Task: estimate the ML-DFT (r2SCAN) result for Ac2AsSe (space group P4/mmm).
Answer: elastic stiffness C44 25.6 GPa

Task: estimate the ML-DFT (r2SCAN) result for Hf4CV2N (space group P-3m1).
Answer: elastic stiffness C44 88.8 GPa

Task: estimate the ML-DFT (r2SCAN) result for La3Pt intermetallic (space group Pnma).
Answer: elastic stiffness C44 14.1 GPa

Q: What does ML-DFT (r2SCAN) give for SrYSn6 (space group P4/mmm)?
A: The elastic stiffness C44 is 29.2 GPa.

Task: estimate the ML-DFT (r2SCAN) result for KLaAu3 intermetallic (space group Cmcm).
Answer: elastic stiffness C44 13.6 GPa

Task: estimate the ML-DFT (r2SCAN) result for Ti2InGa2 intermetallic (space group P4/mbm).
Answer: elastic stiffness C44 94.8 GPa

Q: What does ML-r2SCAN+rVV10 give for BiTeF (space group P63mc)?
A: The elastic stiffness C44 is 13.5 GPa.

Q: What does ML-DFT (r2SCAN) give for YAl2Ge2 (space group P-3m1)?
A: The elastic stiffness C44 is 52.5 GPa.

Q: What does ML-DFT (r2SCAN) give for ScNi2Pt intermetallic (space group P4/mmm)?
A: The elastic stiffness C44 is 116.7 GPa.

Task: estimate the ML-DFT (r2SCAN) result for ZrPdZnIn intermetallic (space group F-43m).
Answer: elastic stiffness C44 64.0 GPa

Q: What does ML-DFT (r2SCAN) give for Ti2Zr3La (space group P4/mmm)?
A: The elastic stiffness C44 is 41.3 GPa.

Task: estimate the ML-DFT (r2SCAN) result for Ni5Ir2Zn intermetallic (space group P4/mmm).
Answer: elastic stiffness C44 139.5 GPa